# Neural-network predictions (not calculations)

Calculations on TaRu deposited on 6H-SiC(0001) with ML-r2SCAN with HSE06 band edges (remark: this method failed a lab check) yield a barrier height Φ_Bn of 0.94 eV. Calculations on Ta2B deposited on CdSe(10-10) with ML-r2SCAN with HSE06 band edges (remark: this method failed a lab check) yield a barrier height Φ_Bn of -0.25 eV. With ML-r2SCAN with HSE06 band edges, we obtain for Lu deposited on diamond(110) (remark: this method failed a lab check) a barrier height Φ_Bn of 4.31 eV. With ML-r2SCAN with HSE06 band edges, we obtain for Gd3Si5 deposited on ZnO(10-10) (remark: this method failed a lab check; 4f levels left out) a barrier height Φ_Bn of -0.33 eV. Calculations on TiSe deposited on AlGaN2(000-1) with ML-r2SCAN with HSE06 band edges (remark: this method failed a lab check) yield a barrier height Φ_Bn of 1.66 eV. With ML-r2SCAN with HSE06 band edges, we obtain for ScCu2Ga deposited on AlAs(001) (remark: this method failed a lab check) a barrier height Φ_Bn of 0.51 eV. With ML-r2SCAN with HSE06 band edges, we obtain for MoNi3 deposited on ZnS(001) (remark: this method failed a lab check) a barrier height Φ_Bn of 1.36 eV. Calculations on MgLa deposited on ZnTe(001) with ML-r2SCAN with HSE06 band edges (remark: this method failed a lab check) yield a barrier height Φ_Bn of 0.60 eV. Calculations on YB12 on β-Ga2O3(001) with ML-r2SCAN with HSE06 band edges (remark: this method failed a lab check) yield a barrier height Φ_Bn of 0.12 eV. With ML-r2SCAN with HSE06 band edges, we obtain for HfB2 deposited on Si(110), with Ba segregated at the interface (remark: this method failed a lab check) a barrier height Φ_Bn of 0.40 eV. With ML-r2SCAN with HSE06 band edges, we obtain for Sc2Sb deposited on c-BN(110) (remark: this method failed a lab check) a barrier height Φ_Bn of 2.93 eV. With ML-r2SCAN with HSE06 band edges, we obtain for ErSi deposited on c-BN(001) (remark: this method failed a lab check; 4f levels left out) a barrier height Φ_Bn of 3.41 eV. Calculations on PdIn deposited on Ge(110) with ML-r2SCAN with HSE06 band edges (remark: this method failed a lab check) yield a barrier height Φ_Bn of 0.62 eV. With ML-r2SCAN with HSE06 band edges, we obtain for Lu5Si3 deposited on Si(110) (remark: this method failed a lab check) a barrier height Φ_Bn of 0.34 eV. With ML-r2SCAN with HSE06 band edges, we obtain for TiAl deposited on Ge(111) (remark: this method failed a lab check) a barrier height Φ_Bn of 0.49 eV. Calculations on YB12 on AlGaN2(000-1) with ML-r2SCAN with HSE06 band edges (remark: this method failed a lab check) yield a barrier height Φ_Bn of 0.68 eV. With ML-r2SCAN with HSE06 band edges, we obtain for YAg deposited on 3C-SiC(001) (remark: this method failed a lab check) a barrier height Φ_Bn of 0.40 eV. With ML-r2SCAN with HSE06 band edges, we obtain for Au3Cu deposited on Ge(110) (remark: this method failed a lab check) a barrier height Φ_Bn of 0.64 eV. Calculations on YCu2 deposited on ZnS(110) with ML-r2SCAN with HSE06 band edges (remark: this method failed a lab check) yield a barrier height Φ_Bn of 1.00 eV. Calculations on Ni4B3 on InP(110) with ML-r2SCAN with HSE06 band edges (remark: this method failed a lab check) yield a barrier height Φ_Bn of 0.24 eV. With ML-r2SCAN with HSE06 band edges, we obtain for YB12 on SiGe(110) (remark: this method failed a lab check) a barrier height Φ_Bn of 0.64 eV. With ML-r2SCAN with HSE06 band edges, we obtain for NbIr deposited on GaAs(001) (remark: this method failed a lab check) a barrier height Φ_Bn of 0.54 eV. With ML-r2SCAN with HSE06 band edges, we obtain for La3In on Si(001), with segregated H (remark: this method failed a lab check) a barrier height Φ_Bn of 0.12 eV. Calculations on ScIr deposited on InGaP2(110) with ML-r2SCAN with HSE06 band edges (remark: this method failed a lab check) yield a barrier height Φ_Bn of 0.66 eV. With ML-r2SCAN with HSE06 band edges, we obtain for AuIn2 deposited on CdSe(0001) (remark: this method failed a lab check) a barrier height Φ_Bn of -0.13 eV. With ML-r2SCAN with HSE06 band edges, we obtain for Ru2Si deposited on InGaAs2(001) (remark: this method failed a lab check) a barrier height Φ_Bn of -0.04 eV. With ML-r2SCAN with HSE06 band edges, we obtain for Hf4CuSi4 deposited on 4H-SiC(000-1) (remark: this method failed a lab check) a barrier height Φ_Bn of 1.17 eV. With ML-r2SCAN with HSE06 band edges, we obtain for ZrNi on ZnO(0001) (remark: this method failed a lab check) a barrier height Φ_Bn of -0.62 eV. With ML-r2SCAN with HSE06 band edges, we obtain for Ti2Ga deposited on AlN(10-10) (remark: this method failed a lab check) a barrier height Φ_Bn of 2.34 eV. With ML-r2SCAN with HSE06 band edges, we obtain for K deposited on Ge(111) (remark: this method failed a lab check) a barrier height Φ_Bn of 0.75 eV. Calculations on NbO on ZnO(0001) with ML-r2SCAN with HSE06 band edges (remark: this method failed a lab check) yield a barrier height Φ_Bn of -0.54 eV. With ML-r2SCAN with HSE06 band edges, we obtain for Nb3Sb deposited on 3C-SiC(001) (remark: this method failed a lab check) a barrier height Φ_Bn of 0.40 eV.